These calculated values have been blurred a little, so none is exact

| compound | space group | system | theory | remark | (0/-1) level measured from the valence band maximum [eV] |
|---|---|---|---|---|---|
| zinc-blende SiGe | F-43m | V_Ge vacancy paired with a silicon vacancy, an ordered alloy | approximate HSE06 | v_Ge–v_Si(0) can rearrange into a lower defect; v_Ge–v_Si can rearrange into a lower defect | 0.01 |